Surrogate-model predictions

P63/mmc Ti2GaN(0001) on Fm-3m Ir(111) by estimated r2SCAN+rVV10 => ideal work of separation 6.41 J/m2
I4/mmm TiAl3(101) on R-3m LaCuO2(11-20) by estimated r2SCAN+rVV10 (remark: this method failed a lab check: work of separation) => ideal work of separation 1.64 J/m2
P4/mmm TiAl(001) deposited on P4/mbm YB4(001) by estimated r2SCAN+rVV10 => ideal work of separation 5.42 J/m2
Pnma SrNbO3(010) deposited on Fd-3m ScNi2(111) by estimated r2SCAN+rVV10 => ideal work of separation 2.77 J/m2